## trigonal Sc3Mg2Cr6In4C6 (0001) (#165)
an ML model of the study of adsorption in HSE06+D4 (starting from r2SCAN's structures) results
E_ads(C) from HSE06+D4: 4.1 eV

## orthorhombic MnNi2Rh3 (113) (#47)
ML-r2SCAN results
ΔE_O* (r2SCAN): -0.2 eV

## BaTeS2O8 (C2/m), (102) surface
an ML model of the study of adsorption in HSE06+D4 (starting from r2SCAN's structures) results
ΔE_ads(OH) at the HSE06-D4 level: 1.4 eV

## Ta2Te3 (R-3c), (01-12) surface
an ML model of the study of adsorption in HSE06 (starting from r2SCAN+rVV10's structures) results
CO adsorption energy (HSE06): -1.2 eV

## monoclinic FePdAs6 (100) (#12)
ML-RPBE results
ΔE_O (RPBE): 0.9 eV

## InGaAs2 (P-4m2), (112) surface
an ML model of the study of adsorption in HSE06 (starting from r2SCAN's structures) results
CO adsorption energy (HSE06): -0.3 eV

## orthorhombic Mg11Sn8 (100) (#62)
an ML model of the study of adsorption in HSE06 (starting from r2SCAN's structures) results
CO adsorption energy (HSE06): -0.4 eV

## tetragonal UAl7 (321) (#139)
ML-RPBE results
ΔE_H (RPBE): -0.2 eV

## monoclinic LaCu2Sn2 (40-1) (#12)
ML-RPBE results
ΔE_H (RPBE): 0.1 eV

## orthorhombic RbSnSb4 (110) (#62)
ML-r2SCAN results
ΔE_H* (r2SCAN): 0.0 eV

## orthorhombic YCr5Al7 (001) (#44)
ML-RPBE results
ΔE_H (RPBE): -0.6 eV

## orthorhombic FrCs3K6Rb2O4 (111) (#35)
ML-RPBE results
ΔE_H (RPBE): -0.4 eV

## YMgGe (Cmcm), (130) surface
an ML model of the study of adsorption in HSE06 (starting from r2SCAN's structures) results
HSE06 ΔE_ads(H): -0.7 eV

## orthorhombic LaCo4Al (110) (#65)
an ML model of the study of adsorption in HSE06 (starting from r2SCAN's structures) results
HSE06 ΔE_ads(O): -2.0 eV

## tetragonal HfCoNb2 (101) (#123)
an ML model of the study of adsorption in HSE06+D4 (starting from r2SCAN's structures) results
E_ads(H) from HSE06+D4: -1.2 eV

## orthorhombic Hf2Zr36Ge29 (101) (#62)
ML-r2SCAN results
ΔE_H* (r2SCAN): -1.3 eV

## orthorhombic MoNiSb (110) (#63)
ML-BEEF-vdW, on RPBE's structures results
CO adsorption energy (BEEF-vdW): -1.4 eV

## monoclinic OsSb2O7 (302) (#14)
ML-RPBE results
ΔE_H (RPBE): -1.4 eV

## orthorhombic Ni4GaSb3 (100) (#25)
ML-r2SCAN results
ΔE_OOH* (r2SCAN): 3.5 eV

## rhombohedral RhCu (01-12) (#166)
ML-RPBE results
ΔE_N (RPBE): 0.1 eV

## Hf2NiP (P21/m), (001) surface
ML-r2SCAN results
ΔE_O* (r2SCAN): -2.8 eV

## orthorhombic Ba2AuZrTe5 (100) (#36)
an ML model of the study of adsorption in HSE06 (starting from r2SCAN's structures) results
HSE06 ΔE_ads(H): 0.0 eV

## orthorhombic strontium gallate (210) (#62)
an ML model of the study of adsorption in HSE06+D4 (starting from r2SCAN's structures) results
E_ads(H) from HSE06+D4: 0.3 eV

## hexagonal YAgGe (11-21) (#189)
ML-r2SCAN results
ΔE_Cl* (r2SCAN): -2.7 eV